Machine-learning estimates, not calculations

compound & theory & remark & ideal work of separation (W$_{sep}$) [J m⁻²] \\
\hline
barium hexafluorotitanate (11$\bar{2}$0) with a protactinium nitride (100) overlayer & ML-predicted r2SCAN+rVV10 & this method failed a lab check: work of separation & 1.3 \\